Machine-learning estimates, not calculations

When a La (001) coating on corundum-type Ga₂O₃ (112̄0) is calculated with surrogate r²SCAN+rVV10 (remark: this method failed a lab check: a work of adhesion's change between two substrates), the work of separation is 3.05 J m-2.

We ran surrogate r²SCAN+rVV10 on orthorhombic W₂C (101) grown on orthorhombic MoGe₂ (001) and found that its work of separation is 4.57 J m-2.

We ran surrogate r²SCAN+rVV10 on P63/mmc MnTe(0001) on P-3m1 Nd2O2S(0001) and found that its work of separation is 0.44 J m-2.

When cubic HoHg (100) grown on cubic Pd (111) is calculated with surrogate r²SCAN+rVV10, the work of separation is 4.38 J m-2.

When P63/mmc AlTi4N3(0001) on I4/mcm Zr2Si(101) is calculated with surrogate r²SCAN+rVV10, the work of separation is 3.6 J m-2.

When cubic Ca (110) grown on cubic LiZn (100) is calculated with surrogate r²SCAN+rVV10, the work of separation is 1.23 J m-2.

When cubic Ti₃InN (111) grown on cubic Ti₃AlC (110) is calculated with surrogate r²SCAN+rVV10, the work of separation is 3.69 J m-2.

We ran surrogate r²SCAN+rVV10 on Pm-3m TmMg(100) on Fm-3m AgBr(100) (remark: this method failed a lab check: work of separation) and found that its work of separation is 2.25 J m-2.

When Fd-3m HfW2(100) on P63/mmc AgCoO2(10-10) is calculated with surrogate r²SCAN+rVV10 (remark: this method failed a lab check: work of separation), the work of separation is 3.12 J m-2.

We ran surrogate r²SCAN+rVV10 on orthorhombic NiGe (101) grown on rhombohedral RbLuSe₂ (101̄4) (remark: this method failed a lab check: work of separation) and found that its work of separation is 0.92 J m-2.

We ran surrogate r²SCAN+rVV10 on Cmcm VB(010) on Fm-3m SrSe(100) (remark: this method failed a lab check: work of separation) and found that its work of separation is 1.31 J m-2.

When tetragonal NbRu (101) grown on orthorhombic BaCu₂Se₂ (001) is calculated with surrogate r²SCAN+rVV10 (remark: this method failed a lab check: work of separation), the work of separation is 2.68 J m-2.